AgYTePo (P2_1/c) / ML-r²SCAN+rVV10 / characteristic Debye temperature Θ: 176 K
K3Ho3Mo2W4O24 (Pmc21) / ML-r²SCAN / characteristic Debye temperature Θ: 328 K
PdMnYSi2 (I-4m2) / ML-r²SCAN / characteristic Debye temperature Θ: 445 K
Si2S (P4/mmm) / ML-r²SCAN+rVV10 / characteristic Debye temperature Θ: 469 K
Mg15Ga (P-6m2) / ML-r²SCAN / characteristic Debye temperature Θ: 388 K
LiCaSb (Pnma) / ML-r²SCAN / characteristic Debye temperature Θ: 322 K
SnAuSe4 (P2/m) / ML-r²SCAN+rVV10 / characteristic Debye temperature Θ: 176 K
Ba2Sr3LuGaSn12Se19 (P2/m) / ML-r²SCAN+rVV10 / characteristic Debye temperature Θ: 223 K
Zr4AsTe5 (C2/m) / ML-r²SCAN / characteristic Debye temperature Θ: 259 K
Sc3Pd7Si4 (Cm) / ML-r²SCAN / characteristic Debye temperature Θ: 368 K
Ca3LaMn4Ga8B3Ru (Amm2) / ML-r²SCAN / characteristic Debye temperature Θ: 414 K
ZnRh6Mg5 (Immm) / ML-r²SCAN / characteristic Debye temperature Θ: 407 K
NiGaZr (Cmmm) / ML-r²SCAN / characteristic Debye temperature Θ: 410 K
Ga5NiZr (P4/mmm) / ML-r²SCAN / characteristic Debye temperature Θ: 324 K
Cr7Au3O12 (P-1) / ML-r²SCAN+U / characteristic Debye temperature Θ: 445 K
Bi2La6SbSe3 (C2/m) / ML-r²SCAN+rVV10 / characteristic Debye temperature Θ: 233 K
Mg2Rh3Ge5 (Ibam) / ML-r²SCAN / characteristic Debye temperature Θ: 301 K
Ga2ZnPtSr (I-4m2) / ML-r²SCAN / characteristic Debye temperature Θ: 207 K
V15Mn (P-6m2) / ML-r²SCAN / characteristic Debye temperature Θ: 369 K
Ba5LaIr4 (C2/m) / ML-r²SCAN / characteristic Debye temperature Θ: 119 K
Ca5Y2MgAg (Amm2) / ML-r²SCAN / characteristic Debye temperature Θ: 225 K
Re3Fe9La14B25 (C2/m) / ML-r²SCAN / characteristic Debye temperature Θ: 387 K
CrScO3 (Pnma) / ML-r²SCAN+U / characteristic Debye temperature Θ: 722 K
ZnZrSi (Fmm2) / ML-r²SCAN / characteristic Debye temperature Θ: 490 K
LaAg2Zn (Fm-3m) / ML-r²SCAN / characteristic Debye temperature Θ: 139 K
Hf4Ca (C2/m) / ML-r²SCAN / characteristic Debye temperature Θ: 222 K
MnCr3Ag2TeS7 (Pmm2) / ML-r²SCAN / characteristic Debye temperature Θ: 289 K
Al3Cr2Co (P4/mmm) / ML-r²SCAN / characteristic Debye temperature Θ: 606 K
Y6Sb2PSe3 (C2/m) / ML-r²SCAN / characteristic Debye temperature Θ: 325 K
MgCrVAs2O8F2 (P-1) / ML-r²SCAN+U / characteristic Debye temperature Θ: 545 K
Cr2BaAs3 (R3c) / ML-r²SCAN / characteristic Debye temperature Θ: 238 K
Ta7Fe9Co3Mo (I-42m) / ML-r²SCAN / characteristic Debye temperature Θ: 383 K